formula & symmetry & case & method & IP [eV] \\
\hline
Mg2BaO3 & Cmc21, No. 36 & (021) slab, from the bulk band edges & ML-r2SCAN & 3.9 \\